# Surrogate-model predictions for possibly hypothetical materials (not simulated directly)

We ran ML-DFT-r2SCAN on the (111) surface of Mn4PSe2S [P2/m] and found that its tensile surface stress averaged over directions is 1.47 N/m.
We ran ML-DFT-r2SCAN on the (100) surface of Nb2NiTe [P21/m] and found that its tensile surface stress averaged over directions is 0.55 N/m.
When the (110) surface of NbPt3 [Pm-3m] is calculated with ML-DFT-r2SCAN, the tensile surface stress averaged over directions is 3.13 N/m.
When the (11-22) surface of Hf5Al3O [P63/mcm] is calculated with ML-DFT-r2SCAN, the tensile surface stress averaged over directions is 1.61 N/m.